ML-r2SCAN+rVV10 predicts that a Cu₃Au(111)/FeSi-structured CoSi(001) stack (remark: this method failed a lab check) has a work of separation of 2.9 J m⁻². ML-r2SCAN+rVV10 with HSE06 band edges predicts that Zr on Er's site in Er2MgSe4 in Fd-3m (remark: further charges may be stable; 4f levels left out) has a transition level ε(-/0) measured from the VBM of 2.4 eV. an ML model of a dielectric-dependent hybrid + spin-orbit coupling gives the BiScTe₃/Ba₀.₅Pb₀.₅Zr₀.₅Ge₀.₅O₃ heterojunction (substrate: LaScO₃(001)) (remark: this method failed a lab check) a VBO (BiScTe₃ − Ba₀.₅Pb₀.₅Zr₀.₅Ge₀.₅O₃) of 0.3 eV. ML-r2SCAN predicts that Re3Pd on amorphous ZrO2 (remark: a learned potential made the glass; this method failed a lab check) has a Φm,eff of 4.4 eV. ML-r2SCAN gives a (211)-oriented surface of cubic TaW₂Mo in Fm3̄m, no. 225 a surface formation energy of 3.6 J m⁻². ML-r2SCAN gives a-Si–Ta–O–N (29.9 at.% Si, 4.9 at.% Ta, 51.5 at.% O and 13.7 at.% N) (remark: a learned potential made the glass) an estimated bandgap with tail states of 2.6 eV. ML-r2SCAN predicts that CaLa3Mn2Ge4Pd3 in Pmm2 has a plasma energy of 2.0 eV. ML-HSE06 predicts that 2H-silver aluminium oxide has an electronic contribution to the dielectric constant of 4.9. ML-r2SCAN+rVV10 gives hexagonal Ti₄Ge₃TlC₂ in P6̄m2, no. 187 a ΔEf of -0.6 eV/atom. ML-r2SCAN+rVV10 gives Bi as a dilute alloying solute in rhombohedral elemental antimony in R3̄m, no. 166 an E_sol relative to the pure solute element of 0.2 eV. ML-r2SCAN+rVV10 predicts that monoclinic CsNiSe in P2₁/c, no. 14 has an effective mass of holes of 2.7 m_0. ML-HSE06 predicts that the (10-10) surface of YHIr6Se2O9 in P3 (from the bulk band edges) has an ionization potential (IP) of 5.6 eV. ML-r2SCAN+rVV10 predicts that a (010)-oriented surface of monoclinic Sr₄TiSi₃O₁₂ in Pc, no. 7 has an ionization potential (IP) of 5.5 eV. ML-r2SCAN+rVV10 with HSE06 band edges predicts that the tetragonal Fe₂B(001)/tetragonal Ga₂Te₅(100) interface, coincidence cell 3 (remark: this method failed a lab check) has an n-SBH of 1.0 eV. ML-r2SCAN predicts that OsTi on amorphous HfO2 with 2 O/nm² between them (remark: a learned potential made the glass) has an unrelaxed work of separation of 3.8 J m⁻². ML-r2SCAN+rVV10 gives amorphous Pb40Sn33Mg27 oxide (remark: a learned potential made the glass) a formation energy per atom of -1.9 eV/atom. ML-r2SCAN+rVV10 predicts that amorphous Si66Al34 oxynitride with 50% N (remark: a learned potential made the glass) has a density of 2.9 g/cc. ML-r2SCAN+rVV10 gives a (331̄)-oriented surface of monoclinic Sr₃Te₂O in Cc, no. 9 a surface formation energy of 0.6 J m⁻². ML-r2SCAN+rVV10 predicts that the (311) surface of TlNb6Se8 in Cmmm has a surface formation energy of 0.9 J m⁻². ML-r2SCAN predicts that TlRuH2Cl8 in P-1 has an ion-clamped dielectric constant (r²SCAN) of 4.4. ML-r2SCAN+rVV10 with HSE06 band edges predicts that P-1 CaGe2O5(010) on P42/mnm TiO2(110) has a VBO (CaGe₂O₅ − TiO₂) of -0.9 eV. ML-r2SCAN+rVV10 with HSE06 band edges gives the rhombohedral BiAlO₃(112̄0)/orthorhombic InS(101) interface a VBO (BiAlO₃ − InS) of -1.9 eV. ML-r2SCAN+rVV10 predicts that a (110)-oriented surface of tetragonal In₂BiO in P4/mmm, no. 123 has a surface formation energy of 0.4 J m⁻². ML-r2SCAN+rVV10 gives monolayer PdSe2 on Re(0001) an unrelaxed work of separation W_sep of 4.0 J m⁻².